# Output of a DFT surrogate for materials that may not exist (not first-principles results)

When Ba9Bi2Ge12O19Se2 in P4/nmm (at 300 K) is calculated with ML-r²SCAN+rVV10, the thermal diffusivity α (lattice only) is 0.79 mm²/s.
We ran ML-r²SCAN with HSE06 band edges on the PdSi/3C-SiC (110) metal-semiconductor junction (remark: this method failed a lab check) and found that its Schottky barrier height for holes is 1.55 eV.
We ran ML-r²SCAN+rVV10 on Rb2S4SnTi in I-4 and found that its electron effective mass in the ab plane is 1.91 m_0.
We ran ML-r2SCAN on CMgScV2 in I4/mmm and found that its imaginary part of the interband dielectric function at 2 eV is 18.5.
We ran ML-r²SCAN with HSE06 band edges on Mg_Ca in CaMgO7P2 in P-1 (in the growth that favours it most) (remark: further charges may be stable) and found that its formation energy at the VBM for charge state 0 is 0.49 eV.
We ran ML-r²SCAN+rVV10 shifted to the HSE06 gap on Ag2CdGeS2Se2 in C2 and found that its predicted blueshift of the absorption onset from the bandgap is 0.085 eV.
We ran ML-r2SCAN on Ba2Cu3Ga9Ge12Sr4 in Amm2 and found that its hyperbolic bandwidth is 0.121 eV.
When Ra3ZrF10 in Cmcm is calculated with ML-r²SCAN+SOC, the r2SCAN gap with SOC is 6.84 eV.
We ran ML-r2SCAN on BaCaO7V2 in P2_1/c and found that its total infrared absorption intensity is 7971 km/mol.
When Sc8Cu8NiGe14 in Immm is calculated with ML-r2SCAN, the lowest plasmon energy is 16.6 eV.
We ran ML-r²SCAN+rVV10 on Pd (001) bonded to Mo2N (001) (remark: this method failed a lab check) and found that its wetting angle is 37 deg.
We ran ML-r2SCAN on Ga2RhZn in Cmcm and found that its transverse acoustic velocity is 2.27 km/s.